Rough figures, taken from calculations and perturbed at random

BN [F-43m], Si on B's site next to a vacancy of B; approximate HSE06; binding energy of the complex (neutral defects, positive means attraction): 5.29 eV
wurtzite GaN [P63mc], As on N's site next to P on N's site; approximate HSE06; binding energy of the complex (neutral defects, positive means attraction): 0.69 eV
beta-silicon nitride, Si-Si pair (Si$_\text{N}$–Si$_\text{N}$); approximate HSE06; binding energy of the complex ((Si$_\text{N}$–Si$_\text{N}$) (q = -2) formed from Si$_\text{N}$ (q = -1) + Si$_\text{N}$ (q = -1), positive means attraction): 0.54 eV
Si (silicon), defect pair of vanadium at an interstitial site and a substitutional Au atom; approximate HSE06; binding energy of the complex ((Au$_\text{Si}$–vanadium$_\text{i}$) (q = 0) formed from Au$_\text{Si}$ (q = -1) + vanadium$_\text{i}$ (q = +1), positive means attraction): 1.4 eV
HfO$_2$ (hafnium oxide) [No. 29], vacancy-N pair (v$_\text{O}$–N$_\text{O}$); approximate HSE06 (remark: a level of N_O–v_O may be missing); binding energy of the complex ((N$_\text{O}$–v$_\text{O}$) (q = -1) formed from N$_\text{O}$ (q = -1) + v$_\text{O}$ (q = 0), positive means attraction): 0.52 eV
4H-SiC [P63mc], interstitial N next to interstitial O; approximate HSE06 (remark: N_i–O_i can rearrange into a lower defect; N_i can rearrange into a lower defect); binding energy of the complex (Fermi energy at the conduction band edge, positive means attraction): 0.6 eV
InP (indium phosphide), H-S pair (H$_\text{i}$–S$_\text{P}$); approximate HSE06; binding energy of the complex (Fermi energy at the conduction band edge, positive means attraction): 0.87 eV
HfZrO4 [Pc], vacancy of Zr next to interstitial H, an ordered alloy; approximate HSE06 (remark: the host may rearrange around v_Zr–H_i(+2); a lower state of v_Zr–H_i(+2) may be missing; v_Zr(0) can rearrange into a lower defect; the host may rearrange around v_Zr(0); v_Zr can rearrange into a lower defect); binding energy of the complex ((v$_\text{Zr}$–H$_\text{i}$) (q = +2) formed from v$_\text{Zr}$ (q = 0) + H$_\text{i}$ (q = +1) + h⁺, positive means attraction): 1.59 eV